Formula & Space group & Method & Remark & Result \\
\hline
amorphous Si₀.₇Ta₀.₂Sc₀.₁O₁.₂₄₈N₀.₅₃₅ & - & ML-HSE & a learned potential made the glass & estimated gap with tail states 3.66 eV \\
CeGeTe₄ & P1, No. 1 & ML-r²SCAN & - & bulk modulus 18.8 GPa \\
Sr₂Y₂Bi₄Te₅Se₆ & P2₁/m, No. 11 & ML-r²SCAN & - & electronic permittivity by r2SCAN 11.3 \\
Mn₂TaO₅ & Cmcm, No. 63 & ML-r²SCAN+U+rVV10 & - & formation energy -2.49 eV/atom \\